Ce3SbAs2 [No. 71], (112) surface plane by ML-r2SCAN+rVV10 -> surface energy 0.91 J m⁻²